Approximate values: calculated results with some random noise added.

For the interface of CdxMg1−xSe (x = 0.5) with InP, coherently strained to (110)-oriented InP (remark: this method failed a lab check: barrier for electrons), we find the approximate HSE06+SOC CBO (second layer − the first layer) to be -0.27 eV.
The segregation energy from bulk Si that approximate r2SCAN meta-GGA assigns to an interstitial bromine impurity at the film-substrate interface of Si0.75Ge0.25 on Si(001) (1.69 × 10¹⁴ atoms per square centimeter) (remark: the alloy is an ordered stand-in) is about -0.18 eV.
For the B-doped a-Ti0.50(Si,Ge)0.50/Si0.5Ge0.5 contact (sample 13, dopant on Ge site 3 of the film, next to 5 Ti, 1 Ge and 1 Si), the approximate HSE06 (VASP, unrelaxed, k points: 2) segregation energy E_seg from the bulk is -0.68 eV.
The value we adopt for the approximate HSE06 hybrid DFT Eb (neutral defects, isolated defects minus complex) of Ga on Al's site next to a vacancy of Al in θ-Al2O3 (C2/m) is 0.0 eV.
The approximate HSE06 hybrid DFT prediction for the Eb (neutral defects, isolated defects minus complex) of a complex of a C atom occupying a N lattice site and a C atom occupying a N lattice site in beta-silicon nitride is 2.1 eV.
With exchange and correlation described by approximate HSE06 hybrid DFT, the Em in the (0 0 1) plane for diffusion of interstitial In in gallium nitride (charge state +3) (remark: In r2SCAN a form with the displaced host atom further from the guest, or the host further rearranged, lies up to 0.3 eV below the lowest compact form) is 1.57 eV.
Checked the approximate r2SCAN meta-GGA change in band offsets (germanium relative to silicon) for interstitial O at the Ge/Si(001) interface (1.69 × 10¹⁴ atoms per square centimeter) (remark: a nearly equal site gives another shift) and got about 0.04 eV.
